Estimates, from a fitted model

# ML-estimated enthalpy of formation ΔH_f [eV/at.]; ML-estimated volume per atom [Å³]
Ag₂Ga₃I₁₁ is -0.54 39.1
SnMn is -0.09 18.71
Pr₃O₂ (P4/mbm, No. 127) is -2.42 21.0
GdTc3 is -0.09 17.65
Cu₈GeTe₆ is -0.14 21.8
LiSi₄Ru is -0.35 14.19
CuO₆ is -0.06 13.16
SiCd₂ is 0.02 21.9